ML-r²SCAN+rVV10 predicts that the Be₃Se₂Te(101̄0) surface (P3₁, no. 144) has a γ_surf of 0.59 J m-2.